ML-HSE06 hybrid DFT gives Cs4MgTiNbAgSe8 [P-1] an estimated VBM–CBM gap of 2.1 eV.

ML-r2SCAN meta-GGA gives Ir and Si on each other's sites in ThCr2Si2-type LaIr2Si2 (charge: 0) a swap energy ΔE_swap for two nearby atoms of 3.3 eV.

ML-r2SCAN+U predicts that CoTaO4 [C2/m] (remark: without LO-TO splitting) has an ω_max(Γ) of 916 cm⁻¹.

an ML model of a dielectric-dependent hybrid + SOC gives the SrSnO3/BaxSr1−xTiO3 (x = 0.5) interface, pseudomorphic on LaScO3(001) (remark: this method failed a lab check) a hole barrier from SrSnO3 into Ba0.5Sr0.5TiO3 of -1.0 eV.

ML-HSE06 with spin-orbit coupling where it matters, averaged at 300 K gives BS2 [C2/m] a ⟨mh*⟩ (HSE06) of 1.2 mₑ.

ML-r2SCAN meta-GGA predicts that the (110) surface of V6CoRh [Pm-3] has a r2SCAN-calculated nitrogen adsorption energy ΔE_N of -2.7 eV.

ML-r2SCAN meta-GGA gives HgV2O6 [Ccce] a static dielectric constant of 17.

ML-r2SCANh gives Mg3ZnGe3As6Se [R3] a static dielectric constant of 11.

ML-r2SCAN meta-GGA gives ZnIn9Pt2Rh12 [P1] a plasma energy ħω_p of 3.4 eV.

ML-r2SCAN meta-GGA gives a dilute Mo solute in Au [Fm-3m] a solution energy relative to the elemental solute of 1.4 eV.

ML-r2SCAN+rVV10 with HSE06 band edges predicts that Te4O9(0001) contacted by hexagonal C(0001) (remark: this method failed a lab check) has an Ec − EF at the interface of 0.6 eV.

ML-r2SCAN meta-GGA gives HfNbN [P3m1] a shear modulus G of 119 GPa.

ML-r2SCAN+U gives Ca5Mn2O8 [Immm] a bulk elastic modulus of 123 GPa.

ML-r2SCAN+rVV10 gives a film of CaIn2P2(10-10) on MoSe2(0001) (remark: this method failed a lab check) an ideal work of separation (W_sep) of 0.3 J/m^2.

ML-HSE06 hybrid DFT gives Ba2Cd3TeP2O [Cc] an estimated VBM–CBM gap of 1.8 eV.

ML-r2SCAN+rVV10 predicts that Cd(0001) on Zr-ended CaZrO3(010) (orthorhombic perovskite structure) (remark: this method failed a lab check) has a separation work of 0.7 J/m^2.

ML-r2SCAN meta-GGA predicts that non-crystalline ZrNi (remark: a learned potential made the glass) has an energy of formation ΔEf of -0.3 eV per atom.

ML-r2SCAN+rVV10 predicts that amorphous Hf60Al29Si11 oxynitride with 28% N (remark: a learned potential made the glass) has a Young's modulus E of 158 GPa.

ML-HSE06 + SOC gives the AlAs0.1875P0.5Sb0.3125/InxGa1−xAs (x = 0.4375) interface, pseudomorphic on GaAs(001) (remark: this method failed a lab check) a hole barrier from AlAs0.1875P0.5Sb0.3125 into In0.4375Ga0.5625As of -0.3 eV.

ML-r2SCAN meta-GGA gives Ce14Zn3Ag9PdRh7 [Cm] an intrinsic resistivity at 300 K of 125 uOhm cm.

ML-r2SCAN+rVV10 gives two-layer Mg2Tl2Se5 (remark: this method failed a lab check) a work of adhesion (Wad) of 0.28 J/m^2.

ML-r2SCAN+rVV10 gives the (100) surface of SnO [Cmc21] an E_vac − E_VBM of 5.2 eV.

ML-r2SCAN meta-GGA predicts that Ta7Ni11PtRh9 [P-3m1] has a plasma energy ħω_p of 2.4 eV.

ML-r2SCAN meta-GGA gives the YNi3/InGaAs2(001) interface an areal energy density of the interface of -0.4 J/m^2.

ML-r2SCAN+rVV10 predicts that a film of KNdS2(0001) on CuGaSe2(101) (remark: this method failed a lab check) has an ideal work of separation (W_sep) of 0.2 J/m^2.

ML-r2SCAN meta-GGA predicts that HfCoPt2 [I4/mmm] has a ΔEf of -0.8 eV per atom.

ML-r2SCAN and r2SCAN+rVV10 predicts that NaIBr4 [C2/c] has a high-frequency dielectric constant of 4.3.

ML-DD-RSH-CAM predicts that a N-for-S substitution in CuZn2InS4 [I-42m] (remark: further charges may be stable) has a (0/1-) charge transition level above the VBM of 1.7 eV.

ML-r2SCAN with HSE06 band edges gives interstitial B in orthorhombic perovskite KCaF3 (growth conditions most conducive to defect formation) (remark: further charges may be stable) a defect formation energy E^f for a mid-gap Fermi level of 1.3 eV.

an ML model of a dielectric-dependent hybrid + SOC gives the YxBi1−xInO3 (x = 0.5)/AgNbO3 interface, pseudomorphic on NdScO3(001) (remark: this method failed a lab check) a hole barrier from Y0.5Bi0.5InO3 into AgNbO3 of 0.0 eV.

ML-r2SCAN meta-GGA predicts that Zn3Cu2W14I14O39 [C2/c] (remark: without LO-TO splitting) has an ω_max(Γ) of 966 cm⁻¹.

ML-r2SCAN with HSE06 band edges gives Hf2Ga on β-Ga2O3(001) (remark: this method failed a lab check) an Ec − EF at the interface of -0.1 eV.